Ti6Cu7Zn16 (Fm-3m); ML-DFT (r2SCAN); imaginary part of the relative permittivity at 633 nm 20.6
HfCuGe (P6₃/mmc, No. 194); ML-DFT (r2SCAN); ρλ 20.4 ×10⁻¹⁶ Ω m²